crystal; space group; method; result
Ni3Cs4Si4O17; Cm, No. 8; ML-r2SCAN+U; magnetisation μ_0M 0.03 T
Np16Ni8O33 (neptunium nickel oxide); I-4, No. 82; ML-r²SCAN; absolute spin polarisation at the Fermi level 100 %